Machine-learning estimates, not calculations

Lu at the Hf position paired with an interstitial N atom in monoclinic HfO2 (P2_1/c) was studied in ML-HSE, where its binding energy (positive if they attract) (Lu_Hf(-1) + N_i(+2) → Lu_Hf–N_i(+1)) equals 0.8 eV.

Within ML-HSE, Si at the O position paired with an interstitial Cu atom in sapphire (Al2O3) is found to have a binding energy (positive if they attract) (Si_O(+4) + Cu_i(+2) → Si_O–Cu_i(+6)) of -1.96 eV.

An interstitial Be atom paired with an interstitial Li atom in GaN was studied in ML-predicted HSE, where its binding energy (positive if they attract) (Be_i(+2) + Li_i(+1) + 2 e⁻ → Be_i–Li_i(+1)) equals -0.13 eV.

Ge at the C position paired with O at the C position in 4H-SiC (P6_3mc) was studied in estimated HSE, where its binding energy (positive if they attract) (Ge_C(0) + O_C(0) → Ge_C–O_C(0)) equals 0.92 eV.

Within ML-predicted HSE, Ge at the Al position paired with an interstitial Li atom in AlN is found to have a binding energy (positive if they attract) (Ge_Al(-1) + Li_i(-1) → Ge_Al–Li_i(-2)) of 1.22 eV.

Within ML-predicted HSE, Li at the Zr position paired with N at the O position in baddeleyite (ZrO2) is found to have a binding energy (positive if they attract) (Li_Zr(0) + N_O(+5) → Li_Zr–N_O(+5)) of 3.52 eV.

F at the O position paired with an interstitial vanadium atom in MgO was studied in ML-estimated HSE, where its binding energy (positive if they attract) (F_O(+1) + vanadium_i(0) → F_O–vanadium_i(+1)) equals 0.35 eV.